Machine-learning estimates for known or invented materials (not calculations):

According to ML-r²SCANh, Zn16Si7GeO32 (space group C2/m) has a formation enthalpy of -2.18 eV per atom.

According to ML-r²SCAN+rVV10, AgH13C15N8O3 (space group C2/m) has a predicted band gap of 1.79 eV.

At the ML-r²SCAN with HSE06 band edges level, Ti on Hf's site in TiHfO4 (space group Cm) (in the growth that favours it most) (remark: further charges may be stable) shows a formation energy for EF in the middle of the band gap of 0.43 eV.

According to ML-r²SCAN, with HSE06's ε∞, Ca2In6IrO15 (calcium indium iridium oxide) (space group P2/c) has a static dielectric constant κ of 18.8.

At the ML-r²SCAN+D3 level, Ga28As28Se44 glass (remark: a learned potential made the glass) shows a ΔE_form of -0.36 eV per atom.

At the ML-r²SCAN level, Ca6Pd5Au (space group Immm) shows a shear elastic modulus of 24.7 GPa.

At the ML-r²SCAN+rVV10 level, Zr27Si55C11H7 glass (ρ = 2.463 g/cm³) (remark: a learned potential made the glass) shows a Young's modulus of 138 GPa.

According to ML-r²SCAN+U, MnInF3 (manganese indium fluoride) (space group P213) has an effective mass of electrons of 0.80 m_e.

At the ML-HSE level, the (114) facet of ZnBeSe2 (zinc beryllium selenide) (space group P-4m2) (from the bulk band edges) shows an ionization potential of 6.22 eV.

At the ML-r²SCAN level, Ca3AlN (calcium aluminum nitride) (space group Pm-3m) shows a shear elastic modulus of 36.9 GPa.

At the ML-r²SCAN level, antimony dissolved at low concentration in bcc Ta shows a solution energy referenced to the solute's elemental chemical potential of -0.46 eV.

According to ML-r²SCAN+rVV10, Cr2TiO8 (space group P213) has an effective mass of electrons of 3.9 m_e.

At the ML-r²SCAN level, K3NpO2F5 (space group I41/amd) shows a formation enthalpy of -3.19 eV per atom.

According to ML-r²SCAN, the (101) facet of Mg3Pd2Ba intermetallic (space group P-1) has a γ_surf of 0.71 J/m2.

According to ML-r²SCAN on a learned potential's paths, W migration by the vacancy mechanism in Sc4Fe3Rh4W3 (space group C2/m) (path: the easiest) has a migration energy of 2.32 eV.

According to ML-r²SCAN, CdS(0001) contacted by ZrOs2 has an interfacial energy of -0.18 J/m2.

According to ML-r²SCAN, Ag2V2O7 (space group P-1) has a r2SCAN high-frequency relative permittivity of 7.58.

At the ML-HSE level, BaSe2F10 (space group C2/c) shows a high-frequency dielectric constant ε∞ of 2.37.

At the ML-r²SCAN level, Ca4Ga4Ag5Pt10 intermetallic (space group P321) shows a predicted band gap of 0.00 eV.

At the ML-r²SCAN+rVV10 level, ordered ZnTe0.75S0.25 (space group P3m1) (remark: without LO-TO splitting) shows an ω_max(Γ) of 294 1/cm.

According to ML-r²SCAN+rVV10, the Ba3P2O8(01-15)/Ti5Si3(10-10) interface (remark: this method failed a lab check) has a work of interfacial separation of 1.75 J/m2.

At the ML-r²SCAN+rVV10 level, amorphous Hf15Se49Te36 (remark: a learned potential made the glass) shows a Young's modulus of 22.6 GPa.

According to an ML model of the study of a defect (r²SCAN, against HSE06's band edges), interstitial Ca in ZnSe (space group F-43m) (remark: further charges may be stable) has a ΔHf of the defect at EF = E_VBM + Eg/2 in its most favorable growth limit of 2.29 eV.

At the ML-r²SCAN+rVV10 level, amorphous Ga55Zn45 oxide (remark: a learned potential made the glass) shows a per-atom formation energy of -1.83 eV per atom.